Estimates, from a fitted model

Columns: ML-estimated a lattice parameter [Angstrom]; ML-estimated enthalpy of formation from the elements [eV/atom]; ML-estimated melting point T_m [kelvin]; ML-estimated average atomic volume [Å³]
hexagonal Ca6Eu2O17W4 (P63/mmc, no. 194): 6.77, -2.9, 1884, 13.10
tetragonal BiCr2KO8 (I41/a, no. 88): 5.347, -1.7, 996, 14.21
cubic La3Ni6Si2 (Im-3m, no. 229): 7.99, -0.58, 1375, 17.38
hexagonal BaPt0.6Ni0.4O3 (P63/mmc, no. 194): 6.176, -1.9, 1643, 13.97
trigonal CeCl6Rb2 (P-3m1, no. 164): 7.52, -2.3, 758, 30.8
trigonal C9Fe3S22 (P-3, no. 147): 8.10, 0.02, 615, 22.4
CsZnBF6 (Fd-3m): 9.97, -3.0, 773, 15.40
cubic Ca4In6MoO16 (I-43m, no. 217): 10.46, -2.4, 1862, 13.24
tetragonal Na4O12Zn3 (I41/amd, no. 141): 6.43, -1.1, 813, 12.54
tetragonal Mn4O21Sm8Sr5 (I4/m, no. 87): 8.76, -3.2, 2078, 14.33
hexagonal Al3SiTa2 (P63/mmc, no. 194): 5.259, -0.42, 1987, 15.45
trigonal Fe1.8Mn0.2N (P-31m, no. 162): 5.137, -0.19, 1443, 9.96
cubic Pr0.9Fe3.96V0.04Sb12 (Im-3, no. 204): 9.38, -0.21, 1199, 22.3
tetragonal Cl4I2PdRb2 (I4/mmm, no. 139): 7.88, -1.2, 637, 31.5
In0.15Ge0.85 (Fm-3m): 7.17, 0.07, 629, 20.7
HfGe2Au2 (I4/mmm): 3.963, -0.35, 1253, 17.63